At the ML-DFT-r2SCAN level, the (302) surface plane of orthorhombic SrMgSi (#62) (from the bulk band edges) shows a conduction band minimum below the vacuum level of 2.51 eV.

According to ML-DFT-HSE06, the (100) surface plane of orthorhombic TcIrSi3 (#33) (from the bulk band edges) has a conduction band minimum below the vacuum level of 3.87 eV.

According to ML-DFT-HSE06, the (01-1) surface plane of triclinic CsC6O3NH2Br2 (#2) (from the bulk band edges) has a conduction band minimum below the vacuum level of 3.43 eV.

At the ML-DFT-r2SCAN level, the (111) surface of RuSeO (P213) (from the bulk band edges) shows a conduction band minimum below the vacuum level of 5.18 eV.

At the ML-DFT-r2SCAN level, the (1-10) surface plane of triclinic Be2P2O7 (#2) (from the bulk band edges) shows a conduction band minimum below the vacuum level of 1.88 eV.

At the ML-r2SCAN+rVV10 level, the (10-2) surface plane of triclinic CaC12N2H10Br2 (#1) (from the bulk band edges) shows a conduction band minimum below the vacuum level of 3.34 eV.

According to ML-DFT-HSE06, the (001) surface plane of monoclinic Gd2Mo4O15 (#14) (from the bulk band edges) has a conduction band minimum below the vacuum level of 4.79 eV.

According to ML-r2SCAN+U, the (11-20) surface plane of trigonal ScNbFeRe2O12 (#156) (from the bulk band edges) has a conduction band minimum below the vacuum level of 5.10 eV.

At the ML-DFT-r2SCAN level, the (110) surface plane of monoclinic Ag3In(PO4)2 (#12) (from the bulk band edges) shows a conduction band minimum below the vacuum level of 4.62 eV.

According to ML-DFT-HSE06, the (100) surface plane of monoclinic Ge(SO3)2 (#14) (from the bulk band edges) has a conduction band minimum below the vacuum level of 4.62 eV.

At the ML-DFT-HSE06 level, the (001) surface plane of triclinic ZnY2OSe3 (#1) (from the bulk band edges) shows a conduction band minimum below the vacuum level of 3.33 eV.

At the ML-r2SCAN+rVV10 level, the (112) surface of Rb2CaI2Br2 (I4/mmm) (from the bulk band edges) shows a conduction band minimum below the vacuum level of 1.78 eV.

At the ML-DFT-r2SCAN level, the (001) surface of Nb12MoO33 (C2) (from the bulk band edges) shows a conduction band minimum below the vacuum level of 5.47 eV.

At the ML-DFT-HSE06 level, the (110) surface plane of cubic Cd2ZrO4 (#227) (from the bulk band edges) shows a conduction band minimum below the vacuum level of 3.30 eV.

According to ML-r2SCAN+rVV10, the (010) surface plane of triclinic FrTiBiF (#2) (from the bulk band edges) has a conduction band minimum below the vacuum level of 1.70 eV.

At the ML-DFT-HSE06 level, the (0001) surface plane of rhombohedral Sc6MoO12 (#148) (from the bulk band edges) shows a conduction band minimum below the vacuum level of 3.84 eV.